Approximate values from a learned model for possibly hypothetical materials (not simulated directly).

| formula | space group | case | method | remark | VBM depth below vacuum [eV] |
|---|---|---|---|---|---|
| CsBPt₂C₄N₂ | P-1, #2 | (1-10) slab, from the bulk band edges | ML-r²SCAN | - | 5.10 |
| LiCdVO₄ (lithium cadmium vanadate) | P3m1, #156 | (11-21) slab, from the bulk band edges | ML-r²SCAN | - | 7.32 |
| Cd₂NaTlF₆ | Fm-3m, #225 | (111) slab, from the bulk band edges | ML-r²SCAN | - | 6.26 |
| ordered Sr₁.₅Ca₁.₅Cu₄NiO₈ | Pmmm, #47 | (010) slab, from the bulk band edges | ML-HSE06 | - | 5.67 |
| Cu₃VTe₂Se₂ | Cmm2, #35 | (010) slab, from the bulk band edges | ML-r2SCAN+rVV10 | - | 4.50 |
| SrCaSn | Pnma, #62 | (100) slab, from the bulk band edges | ML-HSE06 | - | 2.36 |
| NiFeO(VO4) | Pnma | (100) surface, from the bulk band edges | ML-r2SCAN+U | - | 8.15 |
| brownmillerite-type Sr₂Co₂O₅ | Ima2, #46 | (110) slab, from the bulk band edges | ML-r2SCAN+U | - | 4.18 |
| ZnSeS₄·H₂S | C2/c, #15 | (011) slab, from the bulk band edges | ML-HSE06 | - | 6.23 |
| Rb₂TiTeO₆ | R3, #146 | (0001) slab, from the bulk band edges | ML-HSE06 | - | 4.70 |
| Pb2ZrO5 | P21/c | (10-3) surface, from the bulk band edges | ML-HSE06 | - | 6.68 |
| lithium tungstate-I | - | (21-31) slab, from the bulk band edges | ML-HSE06 | - | 8.55 |
| Al4GeO8 | C2/m | (20-1) surface, from the bulk band edges | ML-r²SCAN | - | 9.55 |
| Pr₂Cd₆O₈(O₂) | C2/m, #12 | (110) slab, from the bulk band edges | ML-r²SCAN | 4f levels left out | 5.16 |
| K₂UF₆ (potassium hexafluorouranate(IV)) | Cmcm, #63 | (010) slab, from the bulk band edges | ML-HSE06 | - | 5.29 |
| BSe₂ (boron diselenide) | Pnnm, #58 | (031) slab, from the bulk band edges | ML-HSE06 | - | 5.90 |